Wherever a method is named below, the value is a machine-learned estimate of what it would give, not a calculation or measurement. Some random noise has been added.

Modelling vanadium at an interstitial site sitting between the PtSn film and the Si(111) surface (remark: an idealized interface) with ML-DFT (r2SCAN), one finds that the best-site segregation energy (interface minus semiconductor interior) is -1.3 eV.
System: S substituting for Si next to Ca substituting for Ge in zinc-blende Si0.5Ge0.5 (alloy with ordered site occupancy); functional: ML-hybrid DFT (HSE06); association energy (neutral pair from neutral constituents, positive if bound): 3.04 eV.
Entry for In(101) on TiN(110) with Cl at 1.19 monolayer coverage trapped beneath the film (remark: this method has passed no lab check, and failed one on pairs that react): ML-r2SCAN+rVV10 relaxed separation work = 1.48 J m-2.
At the ML-DFT (r2SCAN) level, the film-substrate work of separation (including relaxation, with the impurity remaining on the surface where it is more stable) for YOF(0001) coated with Au(111), with 6.0e14 atoms/cm² of O at the boundary (remark: not checked against measurements) is about 0.4 J m-2.
Based on ML-hybrid DFT (HSE06), the E_bind for neutral defects (positive = bound) for C substituting for F paired with Te substituting for F in fluorite calcium difluoride is estimated at 3.0 eV.
As for a substitutional tantalum impurity at the silicon site complexed with a substitutional beryllium impurity at the silicon site (TaSi–BeSi) in 3C-SiC, the association energy for neutral pair from neutral constituents (energy cost of separating the pair) with ML-hybrid DFT (HSE06) comes out at 2.2 eV.
For the association energy (neutral defects, positive means attraction) for the complex formed by Cu replacing Si and Be replacing Si in zinc-blende SiGe (F-43m, an ordered alloy), the ML-hybrid DFT (HSE06) value is about 0.65 eV.
For the interfacial work of separation of the Al(001)/Mo2C(110) stack with 9.2e14 atoms/cm² of O between the layers (remark: not checked against measurements), ML-DFT (r2SCAN) yields 2.5 J m-2.
The ML-hybrid DFT (HSE06) functional places the pair binding energy (neutral pair from neutral constituents, positive means attraction) for the sulfur–hydrogen complex (S_Si–H_i) in zincblende Si0.5Ge0.5 (F-43m, alloy in an ordered configuration) at 1.52 eV.
Evaluating the impurity-modified work of separation for a film of Mo(110) on Ti-terminated PbTiO3(100) with Cl at 0.44 monolayer coverage at the interface (remark: not checked against measurements) with ML-DFT (r2SCAN) gives about 0.11 J m-2.
This section concerns Al on Ge's site next to interstitial Co in zinc-blende SiGe (F-43m, an ordered alloy), whose E$_{bind}$ (neutral defects, energy cost of separating the pair) in ML-hybrid DFT (HSE06) is about 0.97 eV.
Note that the ML-DFT (r2SCAN) film-substrate work of separation (including relaxation, with the impurity remaining on the surface where it is more stable) for the Al3Sc(111)/IrO2(110) interface with F at 3.3 atoms per nm² (remark: not checked against measurements) is about 3.1 J m-2.
For reference, the ML-hybrid DFT (HSE06) association energy for neutral defects (> 0 is attractive) for a nickel interstitial defect neighboring a scandium-for-copper substitution in cubic Cu<sub>2</sub>O (copper oxide) (Pn-3m, #224) is 1.52 eV.
Note that the ML-DFT (r2SCAN) interfacial segregation energy (energy at the preferred interface site, taking the semiconductor interior as zero) for an interface between Na and Si(001) containing a substitutional As atom (remark: an idealized interface) is -1.93 eV.
The ML-DFT (r2SCAN) segregation energy (final minus initial energy as the dopant leaves the semiconductor interior for the best interface site) for an extra Pd atom between lattice sites at the buried interface of Hf-covered Ge(001) (remark: an idealized interface) is -2.5 eV.
Here the segregation energy for the Zr_i defect where Nb meets Ge(111) (remark: an idealized interface) is given by ML-DFT (r2SCAN) as -3.7 eV.
Our ML-hybrid DFT (HSE06) estimate of the trapping energy (energy released when the neutral cluster binds one more neutral interstitial) for interstitial Fe held at a vacancy with three Al on neighbouring lattice sites in silicon-I is about 2.27 eV.
